1. monolayer BiOCl/Ta(110): ML-r2SCAN+rVV10 with HSE06 band edges (remark: this method failed a lab check) n-type Schottky barrier -0.4 eV
2. HfMoS6 in Pm: ML-HSE06 high-frequency dielectric constant 7.9
3. CaSi/3C-SiC(110): ML-r2SCAN with HSE06 band edges (remark: this method failed a lab check) n-type Schottky barrier 0.5 eV
4. zirconium calcium oxide glass (Ca/(Zr+Ca) = 0.21): ML-r2SCAN with HSE06's shift (remark: a learned potential made the glass; this method failed a lab check) predicted Tauc gap 5.2 eV